{"formula": "tetragonal intermetallic Cs4Pb8Sn", "sg": "I4mm, no. 107", "xc": "ML-HSE06", "predicted band gap [eV]": 1.01}
{"formula": "rhombohedral strontium bismuth fluoride (Sr4Bi3F17)", "sg": "R-3, no. 148", "xc": "ML-HSE06", "predicted band gap [eV]": 6.48}